Rough figures, taken from calculations and perturbed at random.

Turning to vacancy-assisted diffusion of substitutional Ru on Ni sites in Ni, the approximate r²SCAN Arrhenius activation energy for diffusion amounts to about 2.74 eV.
The approximate r²SCAN Arrhenius activation energy for diffusion for vacancy-assisted diffusion of substitutional Zr on Pt sites in Pt is about 2.1 eV.
For vacancy-assisted diffusion of substitutional Cr on W sites in W (remark: The final single points moved r2SCAN's barrier by +0.25 eV, so it depends on the k-points, or on which electronic state a run finds), the Arrhenius activation energy for diffusion expected from approximate r²SCAN is about 5.72 eV.
[approximate r²SCAN] The Arrhenius activation energy for diffusion for vacancy-assisted diffusion of substitutional Si on Ag sites in Ag is about 1.0 eV.
We report the approximate r²SCAN Arrhenius activation energy for diffusion for vacancy-assisted diffusion of substitutional W on Mo sites in Mo as about 5.0 eV.
The approximate r²SCAN Arrhenius activation energy for diffusion for vacancy-assisted diffusion of substitutional Cu on Ni sites in Ni is 3.1 eV.
Going by approximate r²SCAN, the Arrhenius activation energy for diffusion for vacancy-assisted diffusion of substitutional Ni on Ru sites in Ru should be about 5.06 eV.
Here the Arrhenius activation energy for diffusion for vacancy-assisted diffusion of substitutional Sn on W sites in W is given by approximate r²SCAN as 5.16 eV.
The approximate r²SCAN Arrhenius activation energy for diffusion for vacancy-assisted diffusion of substitutional In on Mo sites in Mo is 4.68 eV.
Within approximate r²SCAN, the Arrhenius activation energy for diffusion for vacancy-assisted diffusion of substitutional Cr on Pt sites in Pt (remark: In r2SCAN the guest polarises the host, so that the supercell has 14 Bohr magnetons at the lowest form, and 8 at the saddle) comes to 1.28 eV.
Result for Nb migration by the vacancy mechanism in Ir (Fm-3m, fcc, on Ir's site, paired with a vacancy of Ir), approximate r²SCAN level, Arrhenius activation energy for diffusion: 4.31 eV.
The value we adopt for the approximate r²SCAN Arrhenius activation energy for diffusion of vacancy-assisted diffusion of substitutional vanadium on Ir sites in Ir is 4.27 eV.
Question: For Ag migration by the vacancy mechanism in W (Im-3m, bcc, on W's site, paired with a vacancy of W), what is the Arrhenius activation energy for diffusion in approximate r²SCAN? Answer: 5.07 eV.
If approximate r²SCAN is used for vacancy-assisted diffusion of substitutional Au on Nb sites in Nb, the resulting Arrhenius activation energy for diffusion is about 4.23 eV.
